Within ML-r2SCAN+U+rVV10 shifted to the HSE06 gap, the rubidium tungsten chloride Rb$_{3}$W$_{2}$Cl$_{12}$ in Fm$\bar{3}$m is found to have an optical constant n at 589 nm of 1.8.
the magnesium cadmium iron fluoride MgCd$_{2}$FeF$_{8}$ in P4/m was studied in ML-r2SCAN+U shifted to the HSE06 gap, where its optical constant n at 589 nm equals 1.6.
Cs4KCa2PbI11 in Immm was studied in ML-r2SCAN+rVV10 shifted to the HSE06 gap, where its optical constant n at 589 nm equals 2.0.
Within ML-r2SCAN shifted to the HSE06 gap, the lutetium bismuth oxide LuBiO$_{3}$ in Pnma is found to have an optical constant n at 589 nm of 2.4.
Within ML-r2SCAN+rVV10 shifted to the HSE06 gap, Ge$_{2}$As$_{4}$At$_{2}$RuS in P$\bar{1}$ is found to have an optical constant n at 589 nm of 4.3.
Within ML-r2SCAN+rVV10 shifted to the HSE06 gap, Ba2YGaSbS6 in C2 is found to have an optical constant n at 589 nm of 2.8.
Within ML-r2SCAN+U+rVV10 shifted to the HSE06 gap, Ag$_{3}$Fe$_{8}$BaCs$_{3}$H$_{24}$Cl$_{8}$ in P$\bar{1}$ is found to have an optical constant n at 589 nm of 2.1.
C20H19Br in Pc was studied in ML-r2SCAN+rVV10 shifted to the HSE06 gap, where its optical constant n at 589 nm equals 1.9.
Within ML-r2SCAN shifted to the HSE06 gap + SOC, ordered HgBr$_{1.5}$Cl$_{1.5}$ in C2/m is found to have an optical constant n at 589 nm of 2.3.
La$_{7}$Si$_{2}$N$_{2}$O$_{16}$ in Cc was studied in ML-r2SCAN shifted to the HSE06 gap, where its optical constant n at 589 nm equals 2.0.
Within ML-r2SCAN+rVV10 shifted to the HSE06 gap, H$_{16}$C$_{23}$N$_{4}$O$_{9}$ in Immm is found to have an optical constant n at 589 nm of 2.0.
Within ML-r2SCAN shifted to the HSE06 gap, CsIn(CO3)2 in R-3 is found to have an optical constant n at 589 nm of 1.6.